Estimated by a model fitted to DFT

hexagonal Pt2Si3 (0001) covered by cubic LiZn (111) / ML-r2SCAN+rVV10 / W_sep: 2.28 J m-2
tetragonal KAlF4 (001) covered by A15 Nb3Au (110) / ML-r2SCAN+rVV10 (remark: this method failed a lab check: work of separation) / W_sep: 0.35 J m-2
Pm-3m Pd3Sn(111) on P-31c Ti6O(0001) / ML-r2SCAN+rVV10 / W_sep: 4.54 J m-2
P6/mmm TiB2(0001) on P21/m Pt6Si5(001) / ML-r2SCAN+rVV10 / W_sep: 5 J m-2
P63/m Nb3S4(10-10) on 4H SiC(10-10) / ML-r2SCAN+rVV10 (remark: this method failed a lab check: work of separation) / W_sep: 1.94 J m-2
cubic AuZn (100) covered by cubic FeNi3 (110) / ML-r2SCAN+rVV10 / W_sep: 3.69 J m-2
body-centered cubic Ta (110) covered by δ-TaNi3 (100) / ML-r2SCAN+rVV10 / W_sep: 5.16 J m-2
Pnma Co2Si(100) on Fm-3m Na2Te(110) / ML-r2SCAN+rVV10 (remark: this method failed a lab check: work of separation) / W_sep: 1.19 J m-2
palmierite-type Sr3V2O8 (01-12) covered by tetragonal Mo2B (101) / ML-r2SCAN+rVV10 (remark: this method failed a lab check: work of separation) / W_sep: 1.54 J m-2
tetragonal Cr5B3 (101) covered by anti-ThCr2Si2-type Gd2BiO2 (001) / ML-r2SCAN+rVV10 / W_sep: 3.39 J m-2
cubic CsPbBr3 (100) covered by orthorhombic Sr2Sn (001) / ML-r2SCAN+rVV10 / W_sep: 1.1 J m-2
tetragonal FePt (101) covered by trigonal Co2AlSi2 (11-20) / ML-r2SCAN+rVV10 / W_sep: 3.5 J m-2
CuAu-type NbIr (101) covered by B2 SmRh (110) / ML-r2SCAN+rVV10 / W_sep: 3.6 J m-2
tetragonal Pt3Ge (211) covered by monoclinic Nb6C5 (11-1) / ML-r2SCAN+rVV10 / W_sep: 4.02 J m-2
tetragonal Zr2Ni (110) covered by B2 TmTl (111) / ML-r2SCAN+rVV10 / W_sep: 3.2 J m-2
Cmcm ZrSi2(010) on Fm-3m CaF2(110) / ML-r2SCAN+rVV10 (remark: this method failed a lab check: work of separation) / W_sep: 1.34 J m-2
Fm-3m CoSi2(111) on C2/m Sc2Si2O7(110) / ML-r2SCAN+rVV10 (remark: this method failed a lab check: work of separation) / W_sep: 0.93 J m-2
P42/mnm RuO2(110) on Cmcm YSi(010) / ML-r2SCAN+rVV10 / W_sep: 3.31 J m-2
I4/mcm Fe2B(101) on Pbam Ca2SnO4(010) / ML-r2SCAN+rVV10 (remark: this method failed a lab check: work of separation) / W_sep: 2.18 J m-2
cubic LuS (100) covered by hexagonal Nb5N6 (0001) / ML-r2SCAN+rVV10 / W_sep: 1.37 J m-2
cubic YMg (100) covered by B1 HoS (100) / ML-r2SCAN+rVV10 / W_sep: 1.81 J m-2
interface between Ce (111) and CdF2 (111) (fluorite structure) / ML-r2SCAN+rVV10 (remark: this method failed a lab check: a work of adhesion's change between two substrates) / W_sep: 2.83 J m-2
orthorhombic perovskite SrNbO3 (010) covered by monoclinic Ni3Sn4 (001) / ML-r2SCAN+rVV10 / W_sep: 1.74 J m-2
scheelite-type CaWO4 (001) covered by tetragonal Nb5Si3 (100) / ML-r2SCAN+rVV10 (remark: this method failed a lab check: work of separation) / W_sep: 1.68 J m-2